Surrogate-model predictions

α-quartz GeO2 in P3121, 1NN complex of a vacancy left by a missing O atom with Zn occupying one Ge site by estimated HSE06 → binding energy (attraction positive) for Zn_Ge(-2) + v_O(+2) → Zn_Ge–v_O(0) 3.76 eV
monoclinic ZrO2 in P21/c, complex of one P atom in place of a host O atom and the Sr-on-Zr substitution at nearest-neighbour separation by surrogate HSE06 → binding energy (Fermi level at the host's own trapped hole's level) 0.61 eV